The (0001) surface of La3V (R-3m) was studied in ML-DFT (r2SCAN), where its adsorption energy E_ads of O at the r2SCAN level equals -3.13 eV. The (221) surface of Y2Mn2O5 (Cmcm) was studied in ML-RPBE, where its DFT (RPBE) adsorption energy for H* equals 0.02 eV. The (012) face of Sb2O2(SO4) (P2_12_12, #18) was studied in an ML model of the study of adsorption in HSE06 (starting from r²SCAN's structures), where its fluorine adsorption energy calculated with the HSE06 hybrid functional equals 1.40 eV. Within ML-DFT (r2SCAN), titanium dioxide(001) surface (P4_2/mnm, #136) is found to have an adsorption energy E_ads of O at the r2SCAN level of 3.30 eV. The (001) surface of Sc2NbCrC3 (C2/m) was studied in an ML model of the study of adsorption in HSE06+D4 (starting from r²SCAN's structures), where its energy of adsorption of hydrogen from D4-corrected HSE06 equals -1.34 eV. Within ML-RPBE, CrIr2Zn(001) surface (P4/mmm, #123) is found to have a RPBE adsorption energy of OOH of 3.10 eV. Ti3TeSe5(10-11) surface (P3m1, #156) was studied in ML-DFT (r2SCAN), where its adsorption energy E_ads of N at the r2SCAN level equals 0.46 eV. Y5SbTe4(0001) surface (R-3m, #166) was studied in an ML model of the study of adsorption in HSE06+D4 (starting from r²SCAN+rVV10's structures), where its energy of adsorption of hydrogen from D4-corrected HSE06 equals -1.10 eV. Within ML-RPBE, calcium metaantimonate(0001) surface (P-31m, #162) is found to have a DFT (RPBE) adsorption energy for H* of 0.99 eV. Zr7Ta9C16(101) surface (P-1, #2) was studied in ML-RPBE, where its DFT (RPBE) adsorption energy for S* equals -1.08 eV. Zn7Se4(100) surface (P2_12_12, #18) was studied in an ML model of the study of adsorption in HSE06+D4 (starting from r²SCAN's structures), where its energy of adsorption of hydrogen from D4-corrected HSE06 equals 0.15 eV. Al2SbAs(100) surface (Pna2_1, #33) was studied in an ML model of the study of adsorption in HSE06 (starting from r²SCAN+rVV10's structures), where its sulfur adsorption energy calculated with the HSE06 hybrid functional equals -0.32 eV.